Learned estimates of DFT results (not simulated directly)

ML-r2SCAN+rVV10 run on orthorhombic Ga₄BiP₃ (space group #38) finished: incompressibility = 74 GPa